Estimates, from a fitted model

Columns: ML-estimated thermal conductivity k [W m⁻¹ K⁻¹]; ML-estimated atomic volume [Å³]; ML-estimated formation enthalpy [eV per atom]; ML-estimated melting point [K]; ML-estimated Debye temperature Θ_D [K]
ScNiO: 16.7, 11.9, -2.1, 1900, 494
Ca3Zr2O7: 3.08, 13.2, -3.6, 2500, 591
Er₂Ni₁₂As₆.₈₅Rh₀.₁₅: 4.53, 13.6, -0.56, 1500, 342
Al₃AsSe₃: 2.59, 24, -1.0, 1500, 287
Ho₁.₁₂Ir₀.₉₃₁Rh₀.₀₄₉Al₀.₉: 14.0, 19.2, -0.9, 1800, 245
Ag₃Rh₂F₉: 1.15, 13.4, -1.5, 860, 210
GaSe₃Sn: 1.20, 26, -0.55, 950, 187
Co₂P₂Se: 8.9, 13.7, -0.51, 1400, 454